1. tetragonal NdNi15Si4 in P4/mmm: ML-r²SCAN intraband plasma frequency 2.03 eV
2. hexagonal La2Y6SiBi4Pd2 in P-62m: ML-r2SCAN+rVV10 intraband plasma frequency 2.06 eV